Machine-learning estimates, not calculations

At the ML-HSE level, the V<sub>O</sub>-Li<sub>i</sub> associate in baddeleyite-type HfO<sub>2</sub> shows a complex binding energy for V<sub>O</sub>[-] + Li<sub>i</sub>[+] ⇌ (V<sub>O</sub>–Li<sub>i</sub>)[0] (isolated defects minus complex) of 1.24 eV.
According to estimated HSE, Ca on Al's site next to Fe on Al's site in wurtzite AlN (P63mc) has a complex binding energy for Ca<sub>Al</sub>[-] + Fe<sub>Al</sub>[-] ⇌ (Ca<sub>Al</sub>–Fe<sub>Al</sub>)[2-] (isolated defects minus complex) of -0.43 eV.
At the ML-estimated r²SCAN level, vacancy-mediated Mn diffusion on the Si sublattice in 3C-SiC (No. 216) (charge state -1) shows a migration barrier of 4.24 eV.
At the ML-HSE level, the Fe<sub>i</sub>-Ga<sub>i</sub> associate in alpha-GaN (remark: shallow levels aren't counted) shows a (5+/4+) transition level above the valence band of 0.09 eV.
At the ML-predicted HSE level, the Ca<sub>Zr</sub>-Na<sub>Zr</sub> associate in baddeleyite (ZrO<sub>2</sub>) (remark: shallow levels aren't counted) shows a (+/-) transition level above the valence band of 0.74 eV.
At the ML-estimated HSE level, the C<sub>Si</sub>-Pd<sub>Si</sub> associate in diamond cubic Si (No. 227) shows a complex binding energy for C<sub>Si</sub>[0] + Pd<sub>Si</sub>[0] ⇌ (C<sub>Si</sub>–Pd<sub>Si</sub>)[0] (isolated defects minus complex) of 0.62 eV.
According to ML-HSE, the Nb<sub>Ga</sub>-P<sub>Ga</sub> associate in beta-Ga<sub>2</sub>O<sub>3</sub> has a complex binding energy for Fermi energy at the conduction band edge (isolated defects minus complex) of 0.32 eV.